Compound & Symmetry & Functional & Mean atomic volume [Å3/atom] \\
\hline
triclinic KAlNi3Sn8Ge3 & P1 & ML-hybrid DFT (HSE06) & 23.3 \\
tetragonal lanthanum nickel copper germanide (La2Ni3CuGe4) & P-4m2 & ML-DFT (r2SCAN) & 17.2 \\
Fe3Au4Ag & Pmma & ML-DFT (r2SCAN) & 15.7 \\
triclinic In7Mn8ScTe8O48 & P-1 & ML-r²SCAN+U & 11.5 \\